Calculated results with some random noise added

approximate HSE06 hybrid DFT gives the H-H pair (H_i–H_i) in alpha-tin monoxide in P4/nmm, tetragonal a (2+/0) CTL below the CBM of 0.67 eV. approximate HSE06 hybrid DFT gives N on O's site next to a vacancy of O in theta-Al2O3 in C2/m a binding energy (positive = bound) for n-type limit, EF = Ec of 0.32 eV. approximate HSE06 hybrid DFT predicts that He migration by the interstitial mechanism in InGaAs2 in P-4m2 (ordered zinc-blende, charge 0) has a migration energy in the (0 0 1) plane of 0.44 eV. approximate HSE06 hybrid DFT predicts that an oxygen–zirconium divacancy (V_O–V_Zr) in HZO (HfZrO4) in Pc, monoclinic (an ordered alloy) has a (2-/3-) CTL above the VBM of 4.25 eV. approximate HSE06 hybrid DFT gives vacancy-mediated Zr diffusion on the Y sublattice in bixbyite yttrium oxide (-2 charge state) a migration barrier for 3D percolation of 3.28 eV. approximate HSE06 hybrid DFT predicts that the F-vacancy pair (F_O–V_O) in zircon-type hafnium silicate has a (-/2-) CTL above the VBM of 5.59 eV. approximate HSE06 hybrid DFT gives Hf diffusing interstitially in bixbyite indium oxide (+4 charge state) (remark: In r2SCAN a form with the displaced host atom further from the guest, or the host further rearranged, lies up to 0.9 eV below the lowest compact form) a migration barrier for 3D percolation of 1.24 eV. approximate HSE06 hybrid DFT predicts that the W-Zr pair (W_Hf–Zr_Hf) in monoclinic hafnium oxide has a binding energy (positive = bound) for (W_Hf-Zr_Hf) (q = +2) from W_Hf (q = +2) + Zr_Hf (q = 0) of -0.44 eV. approximate HSE06 hybrid DFT gives the vacancy-H pair (V_O–H_i) in B4 zinc oxide (remark: the atom fills the vacancy) a (3+/+) CTL above the VBM of 1.23 eV. approximate HSE06 hybrid DFT gives the Hf-vacancy pair (Hf_Al–V_N) in w-aluminum nitride (remark: Hf_Al–v_N(+4) may not be converged; at or just beyond a band edge in HSE06) a (4+/3+) CTL above the VBM of -0.54 eV. approximate HSE06 hybrid DFT gives the Ge-H pair (Ge_Si–H_i) in low quartz (silica) a (+/-) CTL above the VBM of 4.88 eV. approximate HSE06 hybrid DFT gives the Nb-vacancy pair (Nb_Zr–V_Zr) in monoclinic zirconia (remark: v_Zr can rearrange into a lower defect) a binding energy (positive = bound) for (Nb_Zr-V_Zr) (q = -4) from Nb_Zr (q = 0) + V_Zr (q = -4) of 0.5 eV. approximate HSE06 hybrid DFT predicts that the Si-vacancy pair (Si_In–V_P) in cubic indium phosphide in F-43m, cubic has a (2+/+) CTL above the VBM of 0.61 eV. approximate HSE06 hybrid DFT predicts that the B-O pair (B_C–O_i) in 4H-silicon carbide in P63mc, hexagonal has a (+/-) CTL above the VBM of 1.9 eV. approximate HSE06 hybrid DFT predicts that the F-H pair (F_O–H_i) in alpha-quartz germanium dioxide in P3121, trigonal has a binding energy (positive = bound) for Fermi level at the host's own trapped hole's level of -0.39 eV. approximate r2SCAN meta-GGA predicts that vacancy-mediated Mo diffusion on the Ir sublattice in fcc iridium has a migration barrier for 3D percolation of 2.76 eV.